Machine-learning estimates, not calculations

1. theta-Al2O3, Cr at an interstitial site immediately neighbouring one H atom in an interstitial position: surrogate HSE06 E_B (neutral) 2.96 eV